Within an ML model of the study of a defect (r2SCAN+rVV10, against HSE06's band edges), the point defect Pd<sub>As</sub> in arsenic trisulfide (space group P-1) (remark: further charges may be stable) is found to have a ΔH<sub>f</sub> of the defect at E<sub>F</sub> = E<sub>VBM</sub> + E<sub>g</sub>/2 in its most favorable growth limit of 1.47 eV.
The point defect Ca<sub>Sm</sub> in sodium samarium selenide (NaSmSe<sub>2</sub>) (space group R-3m) (in the growth limit that most favours this defect) was studied in ML-r2SCAN+rVV10 with HSE06 band edges (remark: further charges may be stable), where its formation energy with the Fermi level at midgap equals -0.16 eV.
Within an ML model of the study of a defect (r2SCAN, against HSE06's band edges, with one trapped carrier's self-interaction removed), the point defect Mg<sub>Bi</sub> in lanthanum bismuth oxide (La<sub>4</sub>Bi<sub>2</sub>O<sub>9</sub>) (space group P1) (remark: further charges may be stable) is found to have a ΔH<sub>f</sub> of the defect at E<sub>F</sub> = E<sub>VBM</sub> + E<sub>g</sub>/2 in its most favorable growth limit of 0.62 eV.
Within ML-r2SCAN+rVV10 with HSE06 band edges, the point defect Zn<sub>In</sub> in indium aluminum arsenide (In<sub>7</sub>AlAs<sub>8</sub>) (space group F-43m) (in the growth limit that most favours this defect) (remark: further charges may be stable) is found to have a formation energy with the Fermi level at midgap of 0.25 eV.
Within ML-r2SCAN with HSE06 band edges, the point defect Na<sub>i</sub> in yttrium fluoride (space group P6<sub>3</sub>/m) (in the growth limit that most favours this defect) (remark: further charges may be stable) is found to have a formation energy with the Fermi level at midgap of -1.71 eV.
Within ML-r2SCAN with HSE06 band edges, the point defect F<sub>O</sub> in lanthanum aluminate (space group Cmcm) (in the growth limit that most favours this defect) (remark: further charges may be stable) is found to have a formation energy with the Fermi level at midgap of -0.66 eV.
Within ML-r2SCAN with HSE06 band edges, the point defect Cl<sub>O</sub> in indium gallium oxide (InGa<sub>3</sub>O<sub>6</sub>) (space group P-1) (in the growth limit that most favours this defect) (remark: further charges may be stable) is found to have a formation energy with the Fermi level at midgap of 0.17 eV.
The point defect Ir<sub>Si</sub> in silica (space group C2/c) (in the growth limit that most favours this defect) was studied in ML-r2SCAN with HSE06 band edges (remark: further charges may be stable), where its formation energy with the Fermi level at midgap equals 3.19 eV.